Estimates, from a fitted model

# room-temperature ML-estimated modulus of compression for Ti14Si6Sn3Ge2C3
value = '149 GPa'
<!-- GeS$_4$Sr$_2$ [Pnma, No. 62] ML-estimated volume modulus: 40.5 GPa -->
The ML-estimated bulk modulus of BiZnS$_2$Br has a value of 50.1 GPa.
Ta$_3$Cu$_4$RbO$_{12}$'s ML-estimated bulk modulus is 553 GPa.
Similarly, the ML-estimated bulk modulus of Zn$_{0.83}$Fe$_{0.17}$S is 71 GPa.
For comparison, GdF$_2$ has an ML-estimated volume modulus of 77 GPa.
Answer: the room-temperature ML-estimated compression modulus of NaH$_6$C$_2$P$_{0.95}$V$_{0.05}$O$_3$Se is 10.1 gigapascals.
In contrast, FeSc$_3$As has an ML-estimated bulk modulus of 87 GPa.
Near room temperature, the ML-estimated compression modulus of Tm$_{0.4}$Dy$_{1.6}$Ti$_2$O$_7$ is 160 GPa.
By comparison, the ML-estimated modulus of compression of Ti3Si0.41Ge0.59C2 is 181 GPa.
At 300 K, Ag$_2$C$_5$N$_{14}$Rb$_{14}$ [P$\bar{1}$, No. 2] has an ML-estimated volume modulus of 27 gigapascals.
Likewise, CdZnO$_2$ possesses an ML-estimated incompressibility of 133 gigapascals.